Estimates for ideal, clean interfaces

With ML-estimated r2SCAN+rVV10, we obtain for the cubic Mo (100)/monoclinic Ag₂SiS₃ (001) interface (remark: this method failed a lab check: work of separation) an ideal work of separation of 2.44 J/m2.

With ML-estimated r2SCAN+rVV10, we obtain for the cubic Au (100)/cubic Co₂FeAl (111) interface an ideal work of separation of 3.26 J/m2.

With ML-estimated r2SCAN+rVV10, we obtain for the cubic CuAu₃ (111)/cubic ThTe (111) interface an ideal work of separation of 2.98 J/m2.

Calculations on the hexagonal Ti₂InN (0001)/monoclinic CuNbO₃ (021) interface with ML-estimated r2SCAN+rVV10 (remark: this method failed a lab check: work of separation) yield an ideal work of separation of 3.49 J/m2.